CaSO3 (space group P63), (0001) surface, from the bulk band edges; ML-hybrid DFT (HSE06); ionization energy: 6.63 eV
Sr8Nb3VMo4O24 (001) (space group P4/nmm), from the bulk band edges; ML-r2SCAN+U; ionization energy: 2.73 eV
TiPd4O10 (-112) (space group P-1), from the bulk band edges; ML-hybrid DFT (HSE06); ionization energy: 8.34 eV
Cu2NbO4F (space group Pnnm), (010) surface, from the bulk band edges; ML-DFT (r2SCAN); ionization energy: 6.72 eV
LaGaF6 (111) (space group Fm-3m), from the bulk band edges; ML-DFT (r2SCAN); ionization energy: 10.11 eV
antifluorite Na2Te (111), from the bulk band edges; ML-hybrid DFT (HSE06); ionization energy: 4.53 eV
Sr2TiO4 (100) (space group P42/ncm), from the bulk band edges; ML-DFT (r2SCAN); ionization energy: 5.05 eV
CsAcS2 (0001) (space group R-3m), from the bulk band edges; ML-r2SCAN+rVV10; ionization energy: 2.46 eV
Mg2Sb2O7 (10-1) (space group C2/m), from the bulk band edges; ML-hybrid DFT (HSE06); ionization energy: 8.98 eV
monoclinic Ba2BiTaO6 (11-1), from the bulk band edges; ML-hybrid DFT (HSE06); ionization energy: 4.05 eV
BaRuO3 (10-11) (space group P63mc), from the bulk band edges; ML-hybrid DFT (HSE06); ionization energy: 4.25 eV
Rb2AcNpSc6Se13 (011) (space group Pmm2), from the bulk band edges; ML-DFT (r2SCAN); ionization energy: 4.61 eV
BiCuO2 (010) (space group C2/m), from the bulk band edges; ML-DFT (r2SCAN); ionization energy: 4.59 eV
Zn2SnSiN4 (120) (space group Pmn21), from the bulk band edges; ML-DFT (r2SCAN); ionization energy: 5.59 eV
MgNbF7 (010) (space group P21/m), from the bulk band edges; ML-DFT (r2SCAN); ionization energy: 10.65 eV
Li9Mn2Ni9O16 (001) (space group I4/mmm), from the bulk band edges; ML-hybrid DFT (HSE06); ionization energy: 4.37 eV
Cs2PdBi2 (110) (space group Cmcm), from the bulk band edges; ML-hybrid DFT (HSE06); ionization energy: 2.73 eV
AgSbSiO5 (010) (space group Pnna), from the bulk band edges; ML-hybrid DFT (HSE06); ionization energy: 8.13 eV
Mg2Al2Te5 (0001) (space group P-3m1), from the bulk band edges; ML-hybrid DFT (HSE06); ionization energy: 4.85 eV
LiMo2SbO8 (001) (space group C2/c), from the bulk band edges; ML-DFT (r2SCAN); ionization energy: 7.58 eV
SrNbF6 (11-1) (space group C2/m), from the bulk band edges; ML-hybrid DFT (HSE06); ionization energy: 5.65 eV
BaZr2O5 (100) (space group Pnma), from the bulk band edges; ML-hybrid DFT (HSE06); ionization energy: 5.51 eV
GaNbO4 (010) (space group C2/m), from the bulk band edges; ML-hybrid DFT (HSE06); ionization energy: 8.27 eV
BiAsO3 (001) (space group P21/m), from the bulk band edges; ML-DFT (r2SCAN); ionization energy: 5.62 eV
MgHf3O7 (110) (space group Pnma), from the bulk band edges; ML-r2SCAN+U; ionization energy: 7.05 eV
Ga2O3 (10-11) (space group R-3c), from the bulk band edges; ML-DFT (r2SCAN); ionization energy: 8.49 eV
BaRh2Sb2O7 (0001) (space group R-3m), from the bulk band edges; ML-hybrid DFT (HSE06); ionization energy: 3.84 eV
Y2MgSn3Te7 (111) (space group P-4), from the bulk band edges; ML-hybrid DFT (HSE06); ionization energy: 4.80 eV
CdGa4P4S (space group R3m), (0001) surface, from the bulk band edges; ML-DFT (r2SCAN); ionization energy: 4.74 eV
Sr3N2 (111) (space group Ia-3), from the bulk band edges; ML-hybrid DFT (HSE06); ionization energy: 2.37 eV
Hg3(AlO3)2 (11-20) (space group R-3c), from the bulk band edges; ML-hybrid DFT (HSE06); ionization energy: 7.08 eV
BaZr(AsO4)2 (001) (space group C2/m), from the bulk band edges; ML-DFT (r2SCAN); ionization energy: 5.09 eV